Output of a DFT surrogate for known or invented materials.

We ran ML-r²SCAN+rVV10 with HSE06 band edges on R-3c Ba3W2O9(01-12) on I4/mmm Ba2ZnN2(001) and found that its electron barrier from Ba2ZnN2 into Ba3W2O9 is -0.16 eV. When Pm-3m TlCl(100) on P63/mmc MoSe2(0001) is calculated with ML-r²SCAN+rVV10 with HSE06 band edges, the electron barrier from MoSe2 into TlCl is 0.92 eV. When the CaWO4(001)/hexagonal MoTe2(0001) heterojunction, coincidence cell 2 is calculated with ML-r²SCAN+rVV10 with HSE06 band edges, the electron barrier from MoTe2 into CaWO4 is 1.04 eV. We ran ML-r²SCAN+rVV10 with HSE06 band edges on R-3m KHoS2(0001) on F-43m GaAs(110) (remark: 4f levels left out) and found that its electron barrier from GaAs into KHoS2 is 2.83 eV.